Machine-learning estimates, not calculations

[ML-predicted DFT (r2SCAN)] AlAs (F4̄3m), Wᵢ migration, zinc-blende, neutral: migration barrier = 1.67 eV
[ML-hybrid DFT (HSE06)] Si (Fd3̄m), diffusion of Si-site Ta via Si vacancies, diamond-cubic, neutral: migration barrier = 2.29 eV
[ML-estimated hybrid DFT (HSE06)] ZnS (F4̄3m), Sbᵢ migration, zinc-blende, +3 charge state: migration barrier = 1.24 eV
[surrogate DFT (r2SCAN)] MgO (Fm3̄m), diffusion of O-site As via O vacancies, rock-salt, -1 charge state: migration barrier = 4.8 eV
[ML-hybrid DFT (HSE06)] SiC (P6₃mc), Oᵢ migration, 4H, +2 charge state: migration barrier = 3.09 eV
[ML-estimated DFT (r2SCAN)] LiTaO₃ (R3c), Geᵢ migration, rhombohedral, neutral: migration barrier = 0.86 eV
[ML-predicted DFT (r2SCAN)] ZnSe (F4̄3m), Tiᵢ migration, zinc-blende, +4 charge state: migration barrier = 1.7 eV
[ML-predicted DFT (r2SCAN)] Si₃N₄ (P6₃/m), Znᵢ migration, β-phase, neutral: migration barrier = 0.12 eV